Learned estimates of DFT results

(0 0 1)-oriented monoclinic La2LuSe3 surface (C2/m) by ML-RPBE → RPBE Ead(OH) -2.14 eV
(0 1 0)-oriented monoclinic ordered Sn0.5Ge0.5Se surface (Pm) by an ML model of the study of adsorption in HSE06+D4 (starting from r2SCAN+rVV10's structures) → S adsorption energy (HSE06+D4) 0.43 eV
(3 0 1)-oriented orthorhombic ThWSn2 surface (Pnma) by an ML model of the study of adsorption in HSE06+D4 (starting from r2SCAN's structures) → H adsorption energy (HSE06+D4) -0.87 eV
(0 1 1)-oriented orthorhombic InMo3Se6 surface (Amm2) by ML-r²SCAN → meta-GGA (r2SCAN) adsorption energy for *O 0.48 eV
Ca2TiSnN4 (Pmn21), (010) surface by an ML model of the study of adsorption in HSE06 (starting from r2SCAN+rVV10's structures) → O adsorption energy (HSE06) 1.39 eV
(1 1 3)-oriented tetragonal Y18Am8Au6Se23S5 surface (P4mm) by an ML model of the study of adsorption in HSE06+D4 (starting from r2SCAN's structures) → CO adsorption energy (HSE06+D4) -1.10 eV
Er4CdS2 (P-6m2), (10-10) surface by ML-r²SCAN → OOH adsorption energy (r2SCAN) 1.11 eV
(2 1 1)-oriented tetragonal cobalt disilicide surface (I4/mcm) by ML-r²SCAN → meta-GGA (r2SCAN) adsorption energy for *H -0.46 eV